ML-r2SCAN+rVV10 predicts that BL Ni$_2$Al$_2$S$_5$ (remark: this method failed a lab check) has an energy per unit area required to separate the layers of 0.297 J m-2.
ML-r2SCAN predicts that the (Ca_Sr + Sr_Ca) defect complex in SrCa$_2$P$_2$ [P-3m1] (charge: 0) has a swap energy ΔE$_{swap}$ for two nearby atoms of 0.52 eV.
ML-r2SCAN+rVV10 predicts that the (100) surface of Gd4NiTe3 [I-43m] has a WF of 3.25 eV.
ML-r2SCAN gives YIr on CdSe(0001) an interface energy per unit area of -0.82 J m-2.